formula, space group, case, method, workfunction [eV]
CsPd4As2, Cmmm, (150) surface, ML-r²SCAN, 3.58